| Compound | Functional | Remark | Work of separation [J/m²] |
|---|---|---|---|
| zirconium nitride (100) with an aluminum(111) overlayer | ML-r2SCAN+rVV10 | this method failed a lab check | 1.64 |